Estimated by a model fitted to DFT

tetragonal SrTiO3 (I4/mcm), F on O's site next to P on Ti's site by ML-predicted HSE06 (remark: shallow levels aren't counted) -> E(+2/0) − E_VBM 3.25 eV
HfZrO4 (Pc), Be_Hf-Si_Hf complex, an ordered alloy by estimated HSE06 (remark: shallow levels aren't counted) -> (0/-2) level measured from the valence band maximum 1.53 eV
4H-SiC (P63mc), nearest-neighbor pair of a V_C vacancy and substitutional Re on the C sublattice by ML-predicted HSE06 -> association energy for Re_C(+1) + v_C(+1) → Re_C–v_C(+2) 1.81 eV
α-Al2O3 (R-3c), Hf at a site normally held by Al directly beside the K interstitial by ML-predicted HSE06 -> binding energy of the complex formed via Hf_Al(0) + K_i(+1) → Hf_Al–K_i(+1) 0.39 eV
W (Im-3m), W-site Ge with an adjacent W vacancy, bcc by ML-estimated r2SCAN -> rate-limiting migration barrier 2.17 eV
orthorhombic Si2N2O, C on O's site next to interstitial H by ML-HSE06 -> binding energy of the pair in charge state 0 2.71 eV
wurtzite BeO (P63mc), Ba on Be's site next to interstitial H by ML-estimated HSE06 -> binding energy in the neutral charge state 0.48 eV
C (Fd-3m), P on the C sublattice next to an extra Ni atom between lattice sites by ML-HSE06 -> binding energy (positive if they attract) (P_C(+1) + Ni_i(0) → P_C–Ni_i(+1)) 0.06 eV